Output of a DFT surrogate for real and hypothetical materials

We ran ML-HSE06 on Ca1 La2 O6 Zr1 [No. 148] and found that its high-frequency dielectric constant ε_∞ is 4.01. We ran ML-r²SCAN with HSE06 band edges on H-terminated diamond(110) contacted by V2AlC (remark: this method failed a lab check) and found that its φ_Bn is 4.91 eV. When Ag1 Ba2 La1 O7 Re1 [No. 9] is calculated with ML-r2SCAN, the bulk modulus is 104 GPa. When Ag1 Mn1 Sc1 Se3 [No. 11] is calculated with ML-r2SCAN, the hole eff. mass is 0.93 m0. When the junction between Zn0.25Cd0.75S0.5Se0.5 and Al0.5Ga0.5As0.5Sb0.5, pseudomorphic on GaSb(001) is calculated with ML-HSE06 with spin–orbit coupling (remark: this method failed a lab check), the conduction band offset of Al0.5Ga0.5As0.5Sb0.5 with respect to Zn0.25Cd0.75S0.5Se0.5 is 0.66 eV. We ran ML-r2SCAN on paired As-on-Cr and Cr-on-As antisites in As2 Cr2 U1 [No. 139] (charge: 0) and found that its energy cost of swapping two nearby atoms is 3.15 eV. When β-Li3BN2 is calculated with ML-r²SCANh, the ε_s is 9.3. We ran ML-r²SCAN+rVV10 with HSE06 band edges on a HfB12(111) contact on B(10-11) (remark: this method failed a lab check) and found that its φ_Bn is 1.50 eV. We ran ML-r2SCAN on Rb4Mo2S6·4H2O [No. 14] and found that its conduction-band effective mass is 5.6 m0. We ran ML-r²SCAN+U on Cu2 O7 Si3 [No. 36] and found that its formation energy from the elements is -2.38 eV/atom. We ran ML-G0W0 with spin-orbit coupling on Ga1 La1 O6 Te1 [No. 163] and found that its estimated band-gap energy is 6.09 eV. When the Al(110)/RbHoSe2(10-14) interface is calculated with ML-r²SCAN+rVV10 (remark: this method failed a lab check), the W_sep is 0.59 J m⁻². When Va_H in Ge6 H12 O2 [No. 2] is calculated with ML-r²SCAN+rVV10 with HSE06 band edges (remark: further charges may be stable), the (1-/0) defect level above the top of the valence band is 2.61 eV. We ran ML-r²SCAN+rVV10 with HSE06 band edges on Li(110)/polar orthorhombic hafnia-type ZrO2(110) and found that its φ_Bn is 0.92 eV. When Cs7 Ga21 H9 I9 Na14 [No. 146] is calculated with ML-HSE06, the estimated band-gap energy is 1.02 eV. We ran ML-r²SCAN+U on Ag2MnTeO6 [P21/c] and found that its modulus of rigidity is 58 GPa.